* Pb₃SiGe₄Te₈ [R3m]: ML-r²SCAN+rVV10 (remark: without LO-TO splitting) highest phonon wavenumber at q = 0 (without LO–TO splitting) 204 cm^-1
* Sc3BiPO [P21/m]: ML-r2SCAN (remark: without LO-TO splitting) highest phonon wavenumber at q = 0 (without LO–TO splitting) 471 cm^-1
* Ba₃MgBeSe₅ [Pc]: ML-r²SCAN+rVV10 (remark: without LO-TO splitting) highest phonon wavenumber at q = 0 (without LO–TO splitting) 500 cm^-1
* V6NiSi [Pm-3]: ML-r2SCAN (remark: without LO-TO splitting) highest phonon wavenumber at q = 0 (without LO–TO splitting) 371 cm^-1
* MgPt(AlO₃)₂ [R3̄]: ML-r2SCAN (remark: without LO-TO splitting) highest phonon wavenumber at q = 0 (without LO–TO splitting) 735 cm^-1
* In₃Cu₄Si₄ [Immm]: ML-r2SCAN (remark: without LO-TO splitting) highest phonon wavenumber at q = 0 (without LO–TO splitting) 359 cm^-1
* Zn₂(SeO₄)(OH)₂ [P1]: ML-r2SCAN (remark: without LO-TO splitting) highest phonon wavenumber at q = 0 (without LO–TO splitting) 3775 cm^-1
* DyYO3 [Pnma]: ML-r²SCAN+U (remark: without LO-TO splitting) highest phonon wavenumber at q = 0 (without LO–TO splitting) 643 cm^-1
* TiAsSi [Immm]: ML-r2SCAN (remark: without LO-TO splitting) highest phonon wavenumber at q = 0 (without LO–TO splitting) 368 cm^-1
* SrAgScS₃ [P2₁/m]: ML-r2SCAN (remark: without LO-TO splitting) highest phonon wavenumber at q = 0 (without LO–TO splitting) 323 cm^-1
* ZrRh2Zn [Fm-3m]: ML-r2SCAN (remark: without LO-TO splitting) highest phonon wavenumber at q = 0 (without LO–TO splitting) 213 cm^-1
* Li₉Nb₃V₄Cr₂O₁₈ [C2]: ML-r2SCAN (remark: without LO-TO splitting) highest phonon wavenumber at q = 0 (without LO–TO splitting) 708 cm^-1
* Bi2SiN2S2 [P21/m]: ML-r²SCAN+rVV10 (remark: without LO-TO splitting) highest phonon wavenumber at q = 0 (without LO–TO splitting) 932 cm^-1
* W(BrO3)2·2H2O [P21/c]: ML-r²SCAN+rVV10 (remark: without LO-TO splitting) highest phonon wavenumber at q = 0 (without LO–TO splitting) 3581 cm^-1
* Ca₁₀(AsO₄)₆S [P3̄]: ML-r2SCAN (remark: without LO-TO splitting) highest phonon wavenumber at q = 0 (without LO–TO splitting) 902 cm^-1
* Cs₂BaO₂ [C2/m]: ML-r²SCAN+rVV10 (remark: without LO-TO splitting) highest phonon wavenumber at q = 0 (without LO–TO splitting) 395 cm^-1
* SrCaAlFeO₅ [P1]: ML-r²SCAN+U (remark: without LO-TO splitting) highest phonon wavenumber at q = 0 (without LO–TO splitting) 808 cm^-1
* NiSeO₄ [C2/c]: ML-r2SCAN (remark: without LO-TO splitting) highest phonon wavenumber at q = 0 (without LO–TO splitting) 887 cm^-1
* ScMn₃Bi₂MoO₁₄ [P6̄2m]: ML-r²SCAN+U (remark: without LO-TO splitting) highest phonon wavenumber at q = 0 (without LO–TO splitting) 817 cm^-1
* Al7In7Ga2P8N8 [Cc]: ML-r2SCAN (remark: without LO-TO splitting) highest phonon wavenumber at q = 0 (without LO–TO splitting) 657 cm^-1
* GaTeI [Pnnm]: ML-r²SCAN+rVV10 (remark: without LO-TO splitting) highest phonon wavenumber at q = 0 (without LO–TO splitting) 256 cm^-1
* Y₂Sc₄WN₈ [C2/m]: ML-r2SCAN (remark: without LO-TO splitting) highest phonon wavenumber at q = 0 (without LO–TO splitting) 760 cm^-1
* Ba₂NiH₆ [Fm3̄m]: ML-r2SCAN (remark: without LO-TO splitting) highest phonon wavenumber at q = 0 (without LO–TO splitting) 1612 cm^-1
* Hf₃S₄ [P6₃/m]: ML-r2SCAN (remark: without LO-TO splitting) highest phonon wavenumber at q = 0 (without LO–TO splitting) 370 cm^-1
* HfPtPb [F4̄3m]: ML-r2SCAN (remark: without LO-TO splitting) highest phonon wavenumber at q = 0 (without LO–TO splitting) 155 cm^-1
* Ca₂ZrTiSi₂O₁₀ [P1̄]: ML-r2SCAN (remark: without LO-TO splitting) highest phonon wavenumber at q = 0 (without LO–TO splitting) 973 cm^-1
* Pt₂Ge₃ [P2₁/m]: ML-r2SCAN (remark: without LO-TO splitting) highest phonon wavenumber at q = 0 (without LO–TO splitting) 237 cm^-1
* Ba₃Sr₂Zn₃Sb₂W₂O₁₇ [P3m1]: ML-r2SCAN (remark: without LO-TO splitting) highest phonon wavenumber at q = 0 (without LO–TO splitting) 841 cm^-1
* Li₆Zn₃(BO₃)₄ [P1̄]: ML-r2SCAN (remark: without LO-TO splitting) highest phonon wavenumber at q = 0 (without LO–TO splitting) 1359 cm^-1
* Sr₂Co₃Ge₂₆ [Cmm2]: ML-r2SCAN (remark: without LO-TO splitting) highest phonon wavenumber at q = 0 (without LO–TO splitting) 295 cm^-1
* CaBa₃Si₄O₁₂ [C2]: ML-r2SCAN (remark: without LO-TO splitting) highest phonon wavenumber at q = 0 (without LO–TO splitting) 1069 cm^-1
* Mn₃Co₆Te₄W₂O₂₄ [P2₁/c]: ML-r²SCAN+U (remark: without LO-TO splitting) highest phonon wavenumber at q = 0 (without LO–TO splitting) 872 cm^-1